Ru3Mo gate electrode on ZrO2 by ML-DFT-r2SCAN (remark: a learned potential made the glass; this method failed a lab check) -> effective work function 4.36 eV
Re3Hf gate electrode on HfO2, with 4.5 interfacial O atoms per nm² by ML-DFT-r2SCAN (remark: a learned potential made the glass; this method failed a lab check) -> effective work function 4.07 eV
La3Mg on amorphous HfSiO4 with 7 O/nm² between them by ML-DFT-r2SCAN (remark: a learned potential made the glass; this method failed a lab check) -> effective work function 3.64 eV
crystalline WAlC2 on amorphous HfSiO4 by ML-DFT-r2SCAN (remark: a learned potential made the glass; this method failed a lab check) -> effective work function 4.52 eV
crystalline Re3W gate electrode on Al2O3, with 4.5 interfacial O atoms per nm² by ML-DFT-r2SCAN (remark: a learned potential made the glass; this method failed a lab check) -> effective work function 4.83 eV
AlPd gate electrode on ZrO2 by ML-DFT-r2SCAN (remark: a learned potential made the glass; this method failed a lab check) -> effective work function 3.93 eV
Hf3Bi gate electrode on ZrO2 by ML-DFT-r2SCAN (remark: a learned potential made the glass; this method failed a lab check) -> effective work function 3.64 eV
CdTi gate electrode on HfO2 by ML-DFT-r2SCAN (remark: a learned potential made the glass; this method failed a lab check) -> effective work function 3.56 eV
Au3Ba on amorphous HfSiO4 with 2 O/nm² between them by ML-DFT-r2SCAN (remark: a learned potential made the glass; this method failed a lab check) -> effective work function 4.15 eV
TaCr gate electrode on ZrO2 by ML-DFT-r2SCAN (remark: a learned potential made the glass; this method failed a lab check) -> effective work function 3.95 eV
RuPb gate electrode on ZrO2 by ML-DFT-r2SCAN (remark: a learned potential made the glass; this method failed a lab check) -> effective work function 4.21 eV
Nb3Ru gate electrode on ZrO2 by ML-DFT-r2SCAN (remark: a learned potential made the glass; this method failed a lab check) -> effective work function 3.94 eV
largely disordered PtY gate electrode on Al2O3, with 7 interfacial O atoms per nm² by ML-DFT-r2SCAN (remark: a learned potential made the glass; this method failed a lab check) -> effective work function 3.81 eV
V3Al gate electrode on ZrO2, with 4.5 interfacial O atoms per nm² by ML-DFT-r2SCAN (remark: a learned potential made the glass; this method failed a lab check) -> effective work function 3.94 eV
Ba3Ti on amorphous HfO2 by ML-DFT-r2SCAN (remark: a learned potential made the glass; this method failed a lab check) -> effective work function 3.26 eV
crystalline Hf3TaN4 gate electrode on HfSiO4 by ML-DFT-r2SCAN (remark: a learned potential made the glass; this method failed a lab check) -> effective work function 4.91 eV
largely disordered Sn3Zr on amorphous Al2O3 by ML-DFT-r2SCAN (remark: a learned potential made the glass; this method failed a lab check) -> effective work function 4.10 eV
Ta3Sc gate electrode on HfO2, with 4.5 interfacial O atoms per nm² by ML-DFT-r2SCAN (remark: a learned potential made the glass; this method failed a lab check) -> effective work function 3.59 eV
Bi3Pt on amorphous Al2O3 with 2 O/nm² between them by ML-DFT-r2SCAN (remark: a learned potential made the glass; this method failed a lab check) -> effective work function 4.68 eV
crystalline Ta3MoN4 gate electrode on ZrO2, with 7 interfacial O atoms per nm² by ML-DFT-r2SCAN (remark: a learned potential made the glass; this method failed a lab check) -> effective work function 5.03 eV
largely disordered Zr3Cr gate electrode on HfO2 by ML-DFT-r2SCAN (remark: a learned potential made the glass; this method failed a lab check) -> effective work function 3.55 eV
crystalline W3AlN4 gate electrode on HfO2, with 4.5 interfacial O atoms per nm² by ML-DFT-r2SCAN (remark: a learned potential made the glass; this method failed a lab check) -> effective work function 4.45 eV
AuPt gate electrode on ZrO2 by ML-DFT-r2SCAN (remark: a learned potential made the glass; this method failed a lab check) -> effective work function 5.02 eV
crystalline Ti3Ag gate electrode on ZrO2 by ML-DFT-r2SCAN (remark: a learned potential made the glass; this method failed a lab check) -> effective work function 3.63 eV